All values below are estimates from a machine-learned model of what the named method would give, not calculations or measurements. Some random noise has been added.

Going by surrogate r2SCAN, the best-site segregation energy for interstitial tungsten located at the silicon(100)/Y<sub>5</sub>Ge<sub>3</sub> boundary (remark: an idealized interface) should be about -2.3 eV.
Density functional theory with surrogate r2SCAN puts the bulk-to-interface transfer energy (dopant energy at the best interface site minus that in the semiconductor) for an extra palladium atom between lattice sites at the interface that SiGe(100) forms with a-SiO<sub>1.22</sub>N<sub>0.52</sub> (remark: an idealized interface; a learned potential made the glass) at about -0.78 eV.
Surrogate r2SCAN puts the segregation energy (best interface site versus semiconductor bulk, negative values favour pile-up) for substitutional magnesium where YGe (CrB type) meets silicon(111) (remark: an idealized interface) at -2.59 eV.
Note on substitutional aluminum on the Si site at the junction of Ti<sub>3</sub>Pt<sub>5</sub> and silicon(110) (remark: an idealized interface): dopant segregation energy with surrogate r2SCAN is -2.4 eV.
The surrogate r2SCAN best-site segregation energy for carbon on a host lattice site at the interface that SiGe(100) forms with Pd<sub>3</sub>P (remark: an idealized interface) is about -0.5 eV.
